Machine-learning estimates, not calculations

formula & method & work of separation [J/m²] \\
\hline
monoclinic Pt$_{6}$Si$_{5}$ (001) grown on cubic PrH$_{2}$ (111) & ML-predicted r²SCAN+rVV10 & 2.61 \\
monoclinic CoGe (100) grown on cubic ZrIr$_{3}$ (100) & ML-predicted r²SCAN+rVV10 & 3.95 \\